Please note that all values here are machine-learned estimates of the indicated method's results, not actual calculations or measurements. Some random noise has been added.

The binding energy for neutral pair from neutral constituents (energy released on pairing) for the (La_{Si} + In_{Ge}) complex in zincblende Si0.5Ge0.5 (F-43m, cubic, long-range-ordered alloy), according to estimated hybrid DFT (HSE06), is 0.7 eV.
Estimated hybrid DFT (HSE06) | the Sc_i defect added to the dopant-decorated vacancy Bi2V in silicon (Si) | attachment energy (one extra neutral interstitial joining a neutral cluster, positive if bound) | about 2.1 eV
[estimated hybrid DFT (HSE06)] The trapping energy (energy released when the neutral cluster binds one more neutral interstitial) for interstitial sodium added to the vacancy-centred In3V cluster in germanium (Ge) is about 1.2 eV.
The short answer is that the estimated hybrid DFT (HSE06) binding energy (positive if they attract) (between neutral defects) for Ba on Ge's site next to interstitial C in zinc-blende SiGe (F-43m, an ordered alloy) is 1.6 eV.
For the binding energy (positive if they attract) (between neutral defects) of interstitial Nb next to interstitial S in zinc-blende SiGe (F-43m, an ordered alloy), estimated hybrid DFT (HSE06) yields 1.0 eV.
At the estimated hybrid DFT (HSE06) level, the binding energy (positive if they attract) (between neutral defects) for Cr on Si's site next to S on Si's site in diamond cubic Si (Fd-3m) is 2.4 eV.
This section concerns the (Ga(Ge) + Nb(Ge)) complex in diamond-cubic Ge, whose Eb (neutral pair from neutral constituents, positive = bound) in estimated hybrid DFT (HSE06) is 0.6 eV.
Turning to a complex of one vacancy and three P and one Sn on adjoining lattice sites in Ge (germanium) (remark: all defects neutral), the estimated hybrid DFT (HSE06) cumulative binding energy amounts to 4.5 eV.
The pair binding energy (neutral defects, positive if bound) for an In$_{\mathrm{Ge}}$-N$_{\mathrm{Ge}}$ pair in diamond-cubic Ge, according to estimated hybrid DFT (HSE06), is 1.9 eV.
The cluster binding energy (isolated neutral vacancy and dopants minus the neutral cluster) for the B3GaV complex in germanium, according to estimated hybrid DFT (HSE06), is 0.9 eV.
Result for a defect pair of Re on a lattice site and B in an interstitial position in Si, estimated hybrid DFT (HSE06) level, association energy (neutral pair from neutral constituents, positive if bound): 3.1 eV.
For a pair made of Zn replacing Ge and a Ni interstitial in zinc-blende SiGe (atomically ordered alloy), the association energy (positive if bound) for neutral pair from neutral constituents expected from estimated hybrid DFT (HSE06) is 1.4 eV.
The estimated hybrid DFT (HSE06) prediction for the E_b for neutral defects (> 0 is attractive) of a substitutional Ru dopant complexed with a vanadium interstitial defect in α-Ge is about 2.04 eV.
Next is the dopant-decorated vacancy SeV in α-germanium after capturing the iron interstitial, where estimated hybrid DFT (HSE06) puts the attachment energy (one extra neutral interstitial joining a neutral cluster, positive if bound) at 3.3 eV.
Estimated hybrid DFT (HSE06) E_bind (neutral defects, positive = bound) for Na on Si's site next to Sb on Ge's site in zinc-blende SiGe (F-43m, an ordered alloy): 1.92 eV.
In estimated hybrid DFT (HSE06), the binding energy of the complex (neutral defects, positive if bound) associated with a defect pair of a scandium interstitial defect and selenium on a lattice site in diamond cubic Si is about 0.7 eV.
Property: E_bind (neutral pair from neutral constituents, positive = bound); system: a defect pair of tungsten at an interstitial site and copper at an interstitial site in Si; estimated hybrid DFT (HSE06) value: 0.8 eV.
